Approximate values from a learned model for materials that may not exist (not simulated directly):

[ML-DFT-r2SCAN] CeCd3P3 (space group P63/mmc): static dielectric constant = 28
[ML-DFT-r2SCAN] Zr (space group P6₃/mmc), Mn in dilute solid solution: heat of solution from its element = 0.4 eV
[ML-r2SCAN+rVV10] non-crystalline La-Zr-Hf-O (cation ratio La:Zr:Hf = 45:40:15) (remark: a learned potential made the glass): Young's modulus = 107 GPa
[ML-r2SCAN with HSE06 band edges] BO₂SeY (space group Cmc2₁), Al atom occupying an Y lattice site (remark: further charges may be stable): transition level above valence band (0/-1) = 3.0 eV
[an ML model of a dielectric-dependent hybrid with spin–orbit coupling] Ba₀.₅Pb₀.₅TiO₃/SrZrO₃ heterojunction, coherently strained to (001)-oriented PbHfO₃ (remark: this method failed a lab check): electron barrier from the first layer into the second = 2.1 eV
[ML-r2SCAN, quasi-harmonic to first order] Al3C2N (space group P-6m2): mean linear thermal expansion at 300 K by r2SCAN = 6 10⁻⁶/K
[ML-DFT-r2SCAN] TiV2B4 (space group P-4m2): resistivity at 300 K = 12 μΩ cm
[ML-DFT-r2SCAN] As₄Cu₃PdRu₄Tl₂ (space group I4mm): plasma frequency = 3.2 eV
[ML-DFT-r2SCAN] OPd₅Zn₄ (space group P4/mmm): shear modulus = 51 GPa
[ML-r2SCAN with HSE06 band edges] LaRu2 on c-BN(110) (remark: this method failed a lab check): electron barrier = 2.1 eV
[ML-r2SCAN+rVV10] ZrW₇ intermetallic (space group R3̄m), (022̄1) facet: surface energy = 3.7 J/m²
[ML-r2SCAN with HSE06 band edges] In17Ga2As19 (space group P63mc), Cr on As's site, in the growth that favours it most (remark: further charges may be stable): formation energy with Fermi level in mid gap = 1.9 eV
[ML-r2SCAN with HSE06 band edges] AlGaAs₂(110) contacted by Sn₄As₃ (remark: this method failed a lab check): electron barrier = 1.0 eV
[ML-DFT-r2SCAN] amorphous ZrO₂/crystalline Ta₃RuN₄ interface (remark: a learned potential made the glass; this method failed a lab check): effective work function = 4.4 eV
[ML-DFT-r2SCAN] SrLa2GeO6 (space group P3c1): formation energy = -3.1 eV per atom
[an ML model of a learned potential] non-crystalline Ge-Sc-Y-O (cation ratio Ge:Sc:Y = 62:27:11): density = 3.9 g/cm³
[ML-DFT-r2SCAN] radium lanthanum copper oxide RaLaCuO₄ (space group I4mm), neutral missing O atom, O-rich: formation energy = 1.2 eV
[ML-DFT-r2SCAN] Li2Sr2TeO6 (space group R-3m): mean electron effective mass = 0.5 electron masses
[ML-r2SCAN+U] Fe₁₅InO₄₈Si₁₅Y (space group P1): formation energy = -2.5 eV per atom
[ML-DFT-r2SCAN] Sb3O2(SiO4)2 (space group P-1): hole mass = 5 m_e
[ML-r2SCAN+rVV10 with HSE06 band edges] Ge₄As₂Te₇(0001)/ScAlN₂(010) [wurtzite (10-10)] heterojunction: valence offset (film less substrate) = 1.2 eV
[ML-DFT-HSE06] tantalum titanium oxide Ta₂TiO₆ (space group C2/m), (110) facet, from the bulk band edges: ionization potential = 4.2 eV
[ML-DFT-r2SCAN] Y₂Co₃Al₉ intermetallic (space group Cmcm): plasma frequency = 2.9 eV
[ML-DFT-r2SCAN] amorphous SiO₂/HfO₂ stack with an oxide layer whose cations are 75% indium and 25% tin (remark: a learned potential made the glass; this method failed a lab check; the HfO2 is largely crystalline): threshold shift = -0.13 V
[ML-r2SCAN+rVV10] Br₆Cl₁₆Cs₅Hg₂ (space group Pm3̄m): formation energy = -1.2 eV per atom
[ML-r2SCAN+rVV10] Cl₂Se₈Zn₉ (space group P1): hole mass = 0.8 m_e
[ML-r2SCAN+rVV10] 1L WSSe (S side down) in contact with Zn(0001): unrelaxed work of separation = 0.4 J/m²
[ML-r2SCAN+rVV10] Cl₄NpO₂Rb₂ (space group C2/m): mean electron effective mass = 12 electron masses
[ML-r2SCAN+rVV10 with HSE06 band edges] monolayer SnO on Hf(10-10) (remark: this method failed a lab check): electron barrier = 1.9 eV
[ML-r2SCAN+rVV10 with HSE06 band edges] indium gallium tin phosphide In₁₃Ga₁₄Sn₂P₂₇ (space group R3), missing P atom, in the growth that favours it most (remark: further charges may be stable): formation energy with Fermi level in mid gap = 1.6 eV
[ML-r2SCAN+U and HSE06] As₂MnO₆Sn (space group R3̄): electronic permittivity = 3.8
[ML-r2SCAN+rVV10 with HSE06 band edges] TaNi₂(001) on MgPSe₃(0001) (remark: this method failed a lab check): electron barrier = 1.7 eV